According to ML-r2SCAN, Rb2MgHF3 (Immm) has an effective mass of holes of 2.71 m₀.
At the ML-HSE06 level, Al-site Ti (Ti$_\text{Al}$) in triclinic AlVO$_4$ (P$\bar{1}$) (remark: further charges may be stable) shows a trap level E$_t$ − E$_v$ (0/-) of 4.62 eV.
At the ML-r2SCAN level, trigonal CaZrWO$_6$ (P$\bar{3}$1c) shows a static dielectric constant of 21.2.
At the ML-r2SCAN+rVV10 level, CuZn(110) on PtSi(011) (MnP structure) (remark: this method failed a lab check) shows a W$_{sep}$ of 2.43 J m⁻².
According to ML-r2SCAN, triclinic Mg$_3$Al$_4$Zr(HPO$_4$)$_4$(PO$_4$)$_4$·8H$_2$O (P1) has a rigidity modulus of 30.0 GPa.
At the ML-r2SCAN level, a dilute Sr solute in In (I4/mmm) shows an enthalpy of solution from the pure element of -1.43 eV.
At the ML-r2SCAN level, amorphous W69Nb31 (remark: a learned potential made the glass) shows a formation energy of 0.35 eV/atom.
According to ML-r2SCAN and r2SCAN+rVV10, trigonal Mg$_3$PSb (P3m1) has an optical dielectric constant of 10.1.
According to ML-r2SCAN, (Ta$_2$O$_5$)$_{0.399}$(TiO$_2$)$_{0.49}$(ZrO$_2$)$_{0.112}$ glass (remark: a learned potential made the glass) has a static k value of 22.4.
At the ML-r2SCAN level, triclinic GaZr$_2$MoN$_5$ (P1) shows an effective mass of holes of 1.15 m₀.
At the ML-r2SCAN level, the (100) surface of NiAu3 (P4/mmm) shows a work function φ of 4.97 eV.
According to ML-r2SCAN, the amorphous SiO$_2$/HfO$_2$ interface modified by an oxide layer of 75 at.% Zr and 25 at.% Mg on a cation basis (remark: a learned potential made the glass; this method failed a lab check; the HfO2 is largely crystalline) has a threshold voltage shift ΔV$_{th}$ of -0.137 V.
At the ML-HSE06 + SOC level, In0.5Ga0.5P/In0.375Ga0.625P on In0.125Al0.875As(001) (remark: this method failed a lab check) shows a CBM of In$_{0.375}$Ga$_{0.625}$P relative to In$_{0.5}$Ga$_{0.5}$P of 0.04 eV.
According to ML-r2SCAN+U, the (01-12) surface of VCrF6 (R-3) (from the bulk band edges) has a VBM depth below vacuum of 7.60 eV.
According to ML-r2SCAN, orthorhombic CaNi$_2$Al$_3$ (Cmcm) has an electron-phonon resistivity at 300 K of 16.7 uOhm cm.
At the ML-RPBE level, monoclinic WAlGe(11$\bar{1}$) (C2/c) shows a *OH adsorption energy ΔE from RPBE of -0.86 eV.
According to ML-r2SCAN+rVV10 with HSE06 band edges, the hexagonal AlN(10$\bar{1}$0)/rhombohedral B$_6$P(01$\bar{1}$2) heterointerface has a VBM of AlN relative to B$_6$P of -1.47 eV.
At the ML-HSE06 level, As$_{52}$S$_{48}$ glass (at.%) (remark: a learned potential made the glass) shows an estimated bandgap energy with band tails omitted of 2.40 eV.
At the ML-HSE06 level, monoclinic MgAl$_4$HfN$_6$ (Cm) shows an estimated energy gap of 4.61 eV.
According to ML-r2SCAN+rVV10, rhombohedral ordered ZnSe$_{0.5}$S$_{0.5}$ (R3m) has an electron effective mass of 0.167 m₀.
At the ML-HSE06 level, a N-on-C antisite defect (N$_\text{C}$) in tetragonal C$_{17}$H$_{16}$N$_2$ (I4$_1$) (remark: further charges may be stable) shows a trap level E$_t$ − E$_v$ (0/-) of 2.44 eV.
At the ML-r2SCAN level, In6N5Cl (P3112) shows an enthalpy of formation of -0.14 eV/atom.
According to ML-r2SCAN, orthorhombic LaYAl$_2$O$_6$ (Pmn2$_1$) (remark: without LO-TO splitting) has a top zone-centre optical mode of 754 1/cm.
According to ML-r2SCAN, the (001) surface of ZrMnSi2 (Immm) has an E$_{surf}$ of 1.96 J m⁻².